ML estimates for real and hypothetical materials

compound; method; remark; result
NaNbO3/SrHfO3 on BaSn0.5Ti0.5O3(001); an ML model of a dielectric-dependent hybrid + SOC; this method failed a lab check; CBO (SrHfO3 relative to NaNbO3) 2.71 eV
La0.5Y0.5Al0.25In0.75O3/SrHfO3 on K0.5Na0.5TaO3(001); an ML model of a dielectric-dependent hybrid + SOC; this method failed a lab check; CBO (SrHfO3 relative to La0.5Y0.5Al0.25In0.75O3) 0.40 eV
interface of β-Al1.25Ga0.75O3 with β-Al0.75Ga1.25O3, coherently strained to (001)-oriented β-Al0.25Ga1.75O3; an ML model of a dielectric-dependent hybrid + SOC; this method failed a lab check; CBO (β-Al0.75Ga1.25O3 relative to β-Al1.25Ga0.75O3) -0.49 eV
interface of KTa0.75Nb0.25O3 with lanthanum indate, coherently strained to (001)-oriented SrZr0.5Hf0.5O3; an ML model of a dielectric-dependent hybrid + SOC; this method failed a lab check; CBO (LaInO3 relative to KTa0.75Nb0.25O3) 1.51 eV